The numbers that follow are not calculations or measurements: all are machine-learned estimates of what the specified method would give. Some random noise has been added.

Note that the surrogate HSE binding energy (positive if they attract) (between neutral defects) for a Cl–Si defect pair (Cl<sub>i</sub>–Si<sub>As</sub>) in CuAu-I ordered In<sub>0.5</sub>Ga<sub>0.5</sub>As (atomically ordered alloy) is about 1.1 eV.
Modelling the Mn$_{\mathrm{i}}$–Ti$_{\mathrm{Sn}}$ center in tetragonal OSn with surrogate HSE, one finds that the binding energy of the complex (neutral defects, positive if bound) is 0.5 eV.
[surrogate HSE] The binding energy (positive if they attract) (between neutral defects) for the (As_Hf–Bi_O) defect complex in monoclinic hafnium dioxide is 4.4 eV.
[surrogate HSE] The binding energy Eb for neutral pair from neutral constituents (isolated defects minus complex) for Se on N's site next to interstitial Ta in wurtzite GaN (P63mc) is -0.3 eV.
With surrogate HSE, the binding energy (positive if they attract) (between neutral defects) for substitutional Cl on the N site complexed with substitutional Cr on the Ga site in wurtzite GaN (P6₃mc) is about 0.87 eV.
For a system consisting of W in an interstitial position neighboring vanadium in an interstitial position in anatase TiO<sub>2</sub>, the surrogate HSE binding energy (positive if they attract) (between neutral defects) is -0.14 eV.
